# Output of a DFT surrogate for real and hypothetical materials

At the ML-HSE06 level, the chalcopyrite CaGeN$_{2}$(102) surface (from the bulk band edges) shows an ionization potential of 4.88 eV.
At the ML-r²SCAN level, monoclinic Cr-Mn-Pd compound Cr$_{2}$Mn$_{2}$Pd$_{15}$ (space group #10) shows an estimated band gap of 0.00 eV.
According to ML-PBEsol, cubic zirconium niobium nitride (ZrNb$_{3}$N$_{3}$) (space group #221) has a bulk modulus of 290 GPa.
At the ML-r²SCAN level, Fe and Mo on each other's sites in Mo3Fe2C (space group P4132) (charge: 0) shows an energy to exchange two nearby atoms of 0.77 eV.
According to ML-PBEsol, the (011) face of orthorhombic copper germanide (CuGe) (space group #71) has a surface energy of 0.89 J/m2.
According to ML-r²SCAN, Ti7Te (space group Fm-3m) has a shear modulus of 40.1 GPa.
According to ML-r²SCAN+rVV10, the trigonal HoSiF(0001) surface (space group #164) has a work function of 2.84 eV.
According to ML-r²SCAN+rVV10, Ir(111) on BaO-ended cubic perovskite-type BaSnO$_{3}$(001) (remark: this method failed a lab check) has a work of separation of 0.77 J/m².
At the ML-r²SCAN level, a neutral vanadium vacancy in orthorhombic V$_{3}$SbTe (space group #63) (under vanadium-rich conditions) shows a formation energy of 0.52 eV.
According to an ML model of the study of a defect (r²SCAN+rVV10, against HSE06's band edges), a N substitutional on P in monoclinic strontium gold phosphide (Sr$_{2}$AuP) (space group #11) (remark: further charges may be stable) has a defect's formation energy in mid-gap, under the growth that favours it of 1.91 eV.
At the ML-r²SCAN+rVV10 level, Cu(001) on molybdenum disilicide-type MoSi$_{2}$(001) (remark: this method failed a lab check) shows a work of separation of 3.39 J/m².
According to ML-r²SCAN+rVV10 with HSE06 band edges, Cmcm CaSO4(100) on R-3m TlErS2(0001) (remark: 4f levels left out) has a valence offset (film less substrate) of -4.89 eV.
At the ML-r²SCAN+rVV10 level, a stack of two YTe$_{2}$ monolayers (remark: this method failed a lab check) shows a work of separation of 0.346 J/m².
At the ML-r²SCAN with hybrid band edges level, the Ta$_{0.9}$Y$_{0.1}$O$_{2.4}$/4H-SiC heterojunction (remark: a learned potential made the glass; this method failed a lab check) shows an electron barrier of 0.34 eV.
According to ML-r²SCAN+U, orthorhombic Li$_{2}$V$_{2}$Si$_{2}$O$_{9}$ (space group #60) has a bulk modulus of 114 GPa.
According to ML-DD-RSH-CAM, a Br substitutional on Te in orthorhombic Sc$_{2}$TeSe$_{2}$ (space group #71) (remark: further charges may be stable) has a transition level above valence band (+1/0) of 1.52 eV.